| Crystal | Space group | System | Theory | Remark | Result |
|---|---|---|---|---|---|
| P63/mmc MoTe2(0001) on Pnnm Ga4Te3(010) | - | - | ML-r²SCAN+rVV10 with HSE06 band edges | - | barrier height for holes going from MoTe2 to Ga4Te3 -0.6 eV |
| BaSnCl6 | C2/c | - | ML-HSE06 | - | predicted VBM–CBM gap 4.1 eV |
| titanium | Im-3m, cubic | dilute Nb impurity | ML-r²SCAN | - | E_sol relative to the pure solute element 0.3 eV |
| Sc3Pt on amorphous SiO2 | - | - | ML-r²SCAN | a learned potential made the glass; this method failed a lab check | effective gate work function φm,eff 3.3 eV |
| YbTh2Pt2AgPbSn2 | P3m1, trigonal | - | ML-HSEsol | - | predicted VBM–CBM gap 0.2 eV |
| bcc molybdenum | - | dilute Pd impurity | ML-r²SCAN | - | E_sol relative to the pure solute element 1.0 eV |
| BaSrPdPt | Amm2, orthorhombic | - | ML-r²SCAN | - | formation enthalpy -0.7 eV/atom |
| Ba2ZnO3 | C2/c, monoclinic | potassium-on-barium substitution, growth conditions giving the lowest defect formation energy | ML-r²SCAN with HSE06 band edges | further charges may be stable | defect formation energy with EF halfway between the VBM and CBM -0.8 eV |
| NaZnP | P4/nmm, tetragonal | antisite sodium on the zinc sublattice | ML-DD-RSH-CAM | further charges may be stable | (-/0) defect level above the top of the valence band 0.0 eV |
| Co(0001)/HfO2(110) (polar orthorhombic hafnia type) | - | - | ML-r²SCAN+rVV10 with HSE06 band edges | - | n-type Schottky barrier 2.8 eV |
| film of Ag3PO4(100) (P-43n) on YSe(100) (Fm-3m) | - | - | ML-r²SCAN+rVV10 | this method failed a lab check | work of separation W_sep 2.6 J/m2 |
| ordered Sn0.5Ge0.5S | Cmcm, orthorhombic | - | ML-r²SCAN+rVV10 | - | predicted VBM–CBM gap 0.7 eV |